README: all listed values are machine-learned estimates of what the stated method would give and should not be cited as calculations or measurements. Some random noise has been added.

Applied to a defect pair of a Bi-for-Si substitution and vanadium at an interstitial site in zinc-blende Si0.5Ge0.5 (compositionally ordered alloy), estimated DFT-HSE06 gives the binding energy Eb for neutral defects (positive = bound) as 0.0 eV.
According to estimated DFT-HSE06, the complex binding energy for neutral defects (energy cost of separating the pair) for Sc on Si's site next to Sc on Si's site in diamond cubic Si (Fd-3m) equals 2.2 eV.
If you need the interfacial segregation energy for the In_Si substitutional defect at the junction of Ti3Pt5 (relaxed from COD 1522192) and Si(111) (remark: an idealized interface), estimated DFT-r2SCAN gives about -1.2 eV.
Turning to Al3Sc(111) on α-cristobalite-type SiO2(001) with B at a coverage of 0.40 ML between them (remark: not checked against measurements), the estimated DFT-r2SCAN work of adhesion (energy per area to part the interface into relaxed surfaces, leaving the impurity where the energy is lower) amounts to 1.1 J m⁻².
In the estimated DFT-HSE06 description of a missing carbon atom complexed with an interstitial hafnium atom (V_C–Hf_i) in 4H-SiC, the association energy (neutral pair from neutral constituents, positive = bound) is about 3.8 eV.
In the estimated DFT-HSE06 description of Cd on Ge's site next to interstitial Li in rutile GeO2 (P42/mnm), the binding energy for neutral defects (isolated defects minus complex) is about 3.86 eV.
The short answer is that the estimated r2SCAN+rVV10 work of separation (relaxed separated slabs minus the joined interface, per unit area, with the impurity on its preferred side) for an interface holding Zr at 9.4 atoms per nm² between Ce(111) and MoB(110) (remark: this method has passed no lab check, and failed one on pairs that react) is 2.71 J m⁻².
For a tin–zinc defect pair (Sn_{Si}–Znᵢ) in 3C-CSi (No. 216), the estimated DFT-HSE06 binding energy (positive if they attract) (between neutral defects) is 0.84 eV.
In estimated DFT-HSE06, the binding energy of the complex (neutral pair from neutral constituents, positive = bound) associated with the Sr<sub>In</sub>–Bi<sub>In</sub> center in zincblende indium phosphide is about 1.5 eV.
Method: estimated DFT-HSE06; property: interstitial trapping energy (energy before capture minus energy after, neutral charge states throughout); structure: the defect in diamond-cubic Ge (Fd-3m, no. 227) made by adding the C_i defect to the Si3V cluster; value: 5.6 eV.
Turning to one P atom in place of a host Si atom at the junction of IrO2 (rutile type) and Si(110) (remark: an idealized interface), the estimated DFT-r2SCAN segregation energy (energy change on moving the dopant from inside the semiconductor to its most stable interface site) amounts to -0.7 eV.
Next is Bi on Ge's site next to interstitial Sc in zinc-blende SiGe (F-43m, an ordered alloy), where estimated DFT-HSE06 puts the pairing energy (neutral pair from neutral constituents, positive if bound) at 0.3 eV.
Here the relaxed interfacial work of separation for the Sn(100)/Pd2Si(11-21) interface with 10.4 atoms of Cl per square nanometre (remark: not checked against measurements) is given by estimated DFT-r2SCAN as 0.5 J m⁻².
